Estimates, from a fitted model

# ML-estimated enthalpy of formation [eV atom⁻¹]; ML-estimated average atomic volume [Å³]; ML-estimated modulus of rigidity [GPa]
Gd₄Y₃Br₃O₉, -3.59 17.25 42
K9Cu3Br16Cl, -1.46 32.3 6.1
K3Pr2HF10, -3.57 15.40 20
FeRh₂O₄, -1.14 11.14 51
As7KZn10, -0.32 20.8 23
GeCl₃, -1.03 29.2 4.8
TlCu, 0.09 19.33 18
Cs₂Sr₃Ti₃Re₂O₁₇, -2.75 14.55 46
K₂GdNiBrO₃, -2.29 19.13 22
HoS₀.₉₉O₀.₀₁, -2.27 20.2 52
Nd0.05Sm0.95CoO2.982, -2.61 10.67 100
hexagonal Fe₂Au (space group P6₃/mmc), 0.08 13.84 49
CrMoO6, -1.71 14.48 16
CaSnCl₆, -1.75 28.8 7.2
GdH₁₂Se₆Cl₃, -0.52 17.30 6.1
Hg₂B₆, 0.14 11.07 70
Sc₆SnS₄, -1.74 19.25 49
hexagonal FeSb (iron monoantimonide) (space group P6₃/mmc), -0.08 17.69 57
TlZn3Sb2Br3, -0.62 29.0 13
ErRhO₃, -2.52 11.19 80
Al3Ba5F19, -4.13 14.56 28
Zn₀.₈₈Al₀.₁₂O, -2.02 11.81 47
Os₁₂N₅, 0.13 11.82 170
KSe₂, -0.73 31.2 7.8
CeOF (cerium oxyfluoride), -4.15 15.42 54
VSe₃O₈, -1.26 13.73 25
HgMo, 0.26 17.94 60
Br2O5, 0.03 15.94 11
SrW2O7 (space group I41/amd), -2.49 14.00 37
cubic CuP (space group Pm-3m), -0.07 15.21 37
STe, 0.00 27.7 12
HfTa5 (space group P6/mmm), -0.02 18.90 67